{"formula": "KLi2Ba4Fe2H15", "sg": "P-3m1", "case": "temperature: 300", "xc": "ML-r2SCAN", "isotopically pure average lattice thermal conductivity at 300 K (r2SCAN, BTE) [W/m·K]": 4.6}
{"formula": "MnNd₄Se₆Te", "sg": "No. 186", "case": "at 300 K", "xc": "ML-r2SCAN", "isotopically pure κph [W/m·K]": 0.54}
{"formula": "AlB₂CaFe₄O₁₁", "sg": "No. 8", "case": "at 300 K", "xc": "ML-r2SCAN+U", "isotopically pure κph [W/m·K]": 4.4}
{"formula": "O₆PtSiTa", "sg": "No. 136", "case": "at 300 K", "xc": "ML-r2SCAN+U", "isotopically pure κph [W/m·K]": 19.0}
{"formula": "C₁₅H₁₈Cl₂O", "sg": "No. 5", "case": "at 300 K", "xc": "ML-r2SCAN", "isotopically pure κph [W/m·K]": 1.27}
{"formula": "Ba₂O₁₂RaY₆", "sg": "No. 174", "xc": "ML-r2SCAN", "isotopically pure average lattice thermal conductivity at 300 K (r2SCAN, BTE) [W/m·K]": 3.3}
{"formula": "Cu₂SiTe₄Zn", "sg": "No. 146", "case": "at 300 K", "xc": "ML-r2SCAN", "isotopically pure κph [W/m·K]": 6.9}
{"formula": "Ge₄STe₃", "sg": "No. 166", "xc": "ML-r2SCAN+rVV10", "isotopically pure average lattice thermal conductivity at 300 K (r2SCAN, BTE) [W/m·K]": 2.88}
{"formula": "Cu2CdSiS4", "sg": "P21/m", "case": "at 300 K", "xc": "ML-r2SCAN+rVV10", "isotopically pure κph [W/m·K]": 2.21}
{"formula": "AuFe₂La₂LiO₈", "sg": "No. 2", "case": "at 300 K", "xc": "ML-r2SCAN", "isotopically pure κph [W/m·K]": 3.7}
{"formula": "Ca₄MgSe₅", "sg": "No. 87", "xc": "ML-r2SCAN", "isotopically pure average lattice thermal conductivity at 300 K (r2SCAN, BTE) [W/m·K]": 6.6}
{"formula": "K₃SbSe₄", "sg": "No. 161", "case": "temperature: 300", "xc": "ML-r2SCAN+rVV10", "isotopically pure average lattice thermal conductivity at 300 K (r2SCAN, BTE) [W/m·K]": 0.310}
{"formula": "Bi2TeSe6", "sg": "Cm", "case": "at 300 K", "xc": "ML-r2SCAN+rVV10", "isotopically pure κph [W/m·K]": 1.19}
{"formula": "Sc3GaPt2O10", "sg": "Ima2", "case": "at 300 K", "xc": "ML-r2SCAN", "isotopically pure κph [W/m·K]": 7.9}
{"formula": "Ge₂O₄₈OsSi₂₁", "sg": "No. 1", "case": "at 300 K", "xc": "ML-r2SCAN", "isotopically pure κph [W/m·K]": 2.84}
{"formula": "Ga₂O₄Sr", "sg": "No. 62", "case": "at 300 K", "xc": "ML-r2SCAN", "isotopically pure κph [W/m·K]": 6.6}